orthorhombic ZrBGe [Pnma] is characterized by a room-temperature ML-estimated κ_L of 26 W/m·K.

Sr7Hg6S14 is known to have a room-temperature ML-estimated lattice part of the thermal conductivity of 0.9 W/(m K).

Bi2Zn2Zr displays an ML-estimated lattice thermal conductivity of 1.15 W/(m K).

- Cd4SiTe6: ML-estimated lattice part of the thermal conductivity ~ 0.77 W/(m K)